{"compound": "Sc-Sr-Ni compound ScSrNi2", "space_group": "Amm2, #38", "method": "ML-r2SCAN meta-GGA", "ωp [eV]": 3.5}
{"compound": "Ca-Pd-Sn compound Ca3Pd3Sn", "space_group": "Cmcm, #63", "method": "ML-r2SCAN meta-GGA", "ωp [eV]": 3.4}
{"compound": "Cr-Ni-Fe compound CrNiFe2", "space_group": "P4/mmm, #123", "method": "ML-r2SCAN meta-GGA", "ωp [eV]": 4.4}
{"compound": "Ca8Ir2Sn", "space_group": "C2", "method": "ML-r2SCAN meta-GGA", "ωp [eV]": 1.9}
{"compound": "Ta17TePd9Rh3", "space_group": "R3, #146", "method": "ML-r2SCAN meta-GGA", "ωp [eV]": 2.2}
{"compound": "yttrium hafnium titanium silicide YHf2Ti4Si4", "space_group": "Immm, #71", "method": "ML-r2SCAN meta-GGA", "ωp [eV]": 2.4}
{"compound": "Pd-Au-Mg-In compound PdAuMgIn", "space_group": "P4mm, #99", "method": "ML-r2SCAN meta-GGA", "ωp [eV]": 7.7}
{"compound": "Pd2ZrTa", "space_group": "Cmcm", "method": "ML-r2SCAN meta-GGA", "ωp [eV]": 3.6}
{"compound": "SrCa7Ge4Rh4N4", "space_group": "P21/m", "method": "ML-r2SCAN meta-GGA", "ωp [eV]": 2.5}
{"compound": "Ge3Te4As2Ru3Rh", "space_group": "Imm2", "method": "ML-r²SCAN+rVV10", "ωp [eV]": 2.1}
{"compound": "Lu6Al13GeIr5Ru4", "space_group": "Immm, #71", "method": "ML-r2SCAN meta-GGA", "ωp [eV]": 2.5}
{"compound": "Cu4PdS4", "space_group": "I-42m", "method": "ML-r2SCAN meta-GGA", "ωp [eV]": 3.0}
{"compound": "Ca-Mg-In compound Ca3Mg7In4", "space_group": "C2/m, #12", "method": "ML-r2SCAN meta-GGA", "ωp [eV]": 3.7}
{"compound": "hafnium titanium indium nitride Hf2Ti4In3N3", "space_group": "C2/c, #15", "method": "ML-r2SCAN meta-GGA", "ωp [eV]": 2.7}
{"compound": "IrGeRuZn", "space_group": "P4mm, #99", "method": "ML-r2SCAN meta-GGA", "ωp [eV]": 6.1}
{"compound": "La2In4AsIrPd2", "space_group": "P-31m, #162", "method": "ML-r2SCAN meta-GGA", "ωp [eV]": 3.6}